Calculated results with some random noise added

Crystal, Space group, Case, Theory, Charge-state transition level (-2/-3) referenced to the VBM [eV]
monoclinic HfO2, P21/c, C on O's site next to Nb on Hf's site, approximate DFT-HSE06, 5.46